Q: What does ML-r²SCAN+rVV10 give for C16H14S4 (space group P2_1/c)?
A: The atomisation energy per atom including spin-orbit effects is 4.9 eV/atom.